Estimated by a model fitted to DFT

1. Cu (111) deposited on Pd13Te3 (111): surrogate r²SCAN+rVV10 interface separation energy 2.91 J/m^2
2. PtSn (10-10) deposited on RbSmO2 (0001): surrogate r²SCAN+rVV10 (remark: this method failed a lab check: work of separation) interface separation energy 0.5 J/m^2
3. CoPt (100) deposited on GaF3 (01-12): surrogate r²SCAN+rVV10 (remark: this method failed a lab check: work of separation) interface separation energy 0.75 J/m^2
4. cubic La (111) deposited on Zr (10-10): surrogate r²SCAN+rVV10 interface separation energy 2.55 J/m^2